Estimates, from a fitted model

# ML-estimated volume per atom [Å³]; ML-estimated compression modulus [GPa]; ML-estimated Debye temperature [kelvin]
NiAg2S2: 16.74 76 200
As5Ga6Sb: 23.6 70 320
K(NiSi)2: 19.22 43.1 310
RbCa3IrO6: 13.95 100 370
ErSe3Br5 (P2_1): 31.6 13.0 130
SrB2C2N2O5: 11.84 52 420
KCu2Rh2O7: 12.15 97 330
CF2: 13.87 5.4 170